ML-DFT-r2SCAN gives the (10-10) surface of Rh2Pd in P-3m1 an electron work function of 4.84 eV.